{"formula": "AgBiMo2O8", "sg": "C2/m", "case": "Ag migration by the interstitial mechanism, charge: 1, path: the easiest", "xc": "ML-r2SCAN on a learned potential's paths", "migration energy [eV]": 0.80}
{"formula": "MgNiO2", "sg": "Fm-3m", "case": "O migration by the vacancy mechanism, charge: -2, path: the easiest", "xc": "ML-r2SCAN+U on a learned potential's paths", "migration energy [eV]": 2.52}
{"formula": "cubic Ca₂Ge", "case": "germanium hopping between interstitial positions, path: the easiest", "xc": "ML-HSE06 on a learned potential's paths", "migration energy [eV]": 1.04}
{"formula": "monoclinic NbLuO₄", "sg": "P2/c", "case": "lutetium vacancy diffusion, ion charge: 3, path: the easiest", "xc": "ML-HSE06 on a learned potential's paths", "migration energy [eV]": 2.58}
{"formula": "orthorhombic Sn₃VO₈", "sg": "Immm", "case": "oxygen vacancy diffusion, ion charge: -2, path: the easiest", "xc": "ML-HSE06 on a learned potential's paths", "migration energy [eV]": 0.95}
{"formula": "Y", "sg": "I4/mmm", "case": "Y migration by the vacancy mechanism, path: the easiest", "xc": "ML-r2SCAN on a learned potential's paths", "migration energy [eV]": 0.48}
{"formula": "triclinic CrBaS₄", "sg": "P1", "case": "barium vacancy diffusion, ion charge: 2, path: the easiest", "xc": "ML-HSE06 on a learned potential's paths", "migration energy [eV]": 0.95}
{"formula": "MoRu7", "sg": "P-6m2", "case": "Ru migration by the vacancy mechanism, path: the easiest", "xc": "ML-r2SCAN on a learned potential's paths", "migration energy [eV]": 2.14}
{"formula": "Ca3ZnO4", "sg": "I-43m", "case": "Zn migration by the vacancy mechanism, charge: 1, path: the easiest", "xc": "ML-r2SCAN on a learned potential's paths", "migration energy [eV]": 1.72}
{"formula": "CuIn2SnO6", "sg": "R3", "case": "O migration by the vacancy mechanism, charge: -2, path: the easiest", "xc": "ML-HSE06 on a learned potential's paths", "migration energy [eV]": 0.89}
{"formula": "orthorhombic HfCa₂O₄", "sg": "Pbam", "case": "oxygen vacancy diffusion, ion charge: -2, path: the easiest", "xc": "ML-HSE06 on a learned potential's paths", "migration energy [eV]": 0.82}
{"formula": "tetragonal B₄As₃P", "sg": "I4̄2m", "case": "phosphorus hopping between interstitial positions, path: the easiest", "xc": "ML-r2SCAN+rVV10 on a learned potential's paths", "migration energy [eV]": 0.96}
{"formula": "KRbNa2H4S4", "sg": "P-4m2", "case": "S migration by the interstitial mechanism, path: the easiest", "xc": "ML-HSE06 on a learned potential's paths", "migration energy [eV]": 0.52}
{"formula": "tetragonal ZnHgTe₂", "sg": "P4̄m2", "case": "zinc vacancy diffusion, ion charge: 2, path: the easiest", "xc": "ML-HSE06 on a learned potential's paths", "migration energy [eV]": 1.31}
{"formula": "tetragonal Al₂Ca₃O₆", "sg": "I4/mmm", "case": "calcium vacancy diffusion, ion charge: 2, path: the easiest", "xc": "ML-HSE06 on a learned potential's paths", "migration energy [eV]": 0.98}
{"formula": "tetragonal Ta₅Sr₂O₉", "sg": "P4/mmm", "case": "oxygen vacancy diffusion, path: the easiest", "xc": "ML-r2SCAN on a learned potential's paths", "migration energy [eV]": 1.33}
{"formula": "hexagonal Eu₄OCl₆", "sg": "P6₃mc", "case": "chlorine vacancy diffusion, ion charge: -1, path: the easiest", "xc": "ML-HSE06 on a learned potential's paths", "migration energy [eV]": 0.50}
{"formula": "Po3Te2S8", "sg": "P-3m1", "case": "Po migration by the vacancy mechanism, charge: 2, path: the easiest", "xc": "ML-HSE06 on a learned potential's paths", "migration energy [eV]": 1.05}
{"formula": "orthorhombic InRbO₂", "sg": "Pna2₁", "case": "indium vacancy diffusion, ion charge: 2, path: the easiest", "xc": "ML-r2SCAN on a learned potential's paths", "migration energy [eV]": 1.30}
{"formula": "cubic Sc₂Pt₂O₇", "sg": "Fd3̄m", "case": "platinum vacancy diffusion, ion charge: 2, path: the easiest", "xc": "ML-HSE06 on a learned potential's paths", "migration energy [eV]": 2.83}
{"formula": "monoclinic V₃Cd₃RbO₁₁", "sg": "P2₁/c", "case": "cadmium vacancy diffusion, ion charge: 2, path: the easiest", "xc": "ML-HSE06 on a learned potential's paths", "migration energy [eV]": 1.11}
{"formula": "HfZrSn2O6", "sg": "R-3m", "case": "Zr migration by the vacancy mechanism, charge: 3, path: the easiest", "xc": "ML-r2SCAN on a learned potential's paths", "migration energy [eV]": 2.73}
{"formula": "monoclinic ScY₅S₆", "sg": "C2/m", "case": "yttrium vacancy diffusion, path: the easiest", "xc": "ML-r2SCAN+rVV10 on a learned potential's paths", "migration energy [eV]": 1.63}
{"formula": "monoclinic RuMgLaBaO₆", "sg": "Pc", "case": "oxygen vacancy diffusion, ion charge: -2, path: the easiest", "xc": "ML-r2SCAN on a learned potential's paths", "migration energy [eV]": 0.86}